Approximate values from a learned model for known or invented materials (not calculations)

With ML-r2SCAN, we obtain for Nb2IrAl3 (P63/mmc) a predicted band gap of 0.00 eV. With ML-r2SCAN+rVV10, we obtain for FrHCl2 (C2/c, monoclinic) a predicted band gap of 5.73 eV. Calculations on Mg2Pd2Ga (R-3m, rhombohedral) with ML-r2SCAN yield a predicted band gap of 0.00 eV. Calculations on CsIn3Sb2Te2 (R-3m, rhombohedral) with ML-r2SCAN+rVV10 yield a predicted band gap of 0.24 eV. Calculations on RhP2O5 (C2/m) with ML-r2SCAN+rVV10 yield a predicted band gap of 0.67 eV. With ML-r2SCAN, we obtain for SrLaPd2 (P4/mmm, tetragonal) a predicted band gap of 0.00 eV. Calculations on YCo3GeSi (P6/mmm, hexagonal) with ML-r2SCAN yield a predicted band gap of 0.00 eV. Calculations on ordered Hf0.75Ti0.25GeSe3 (P-42m, tetragonal) with ML-r2SCAN+rVV10 yield a predicted band gap of 0.43 eV.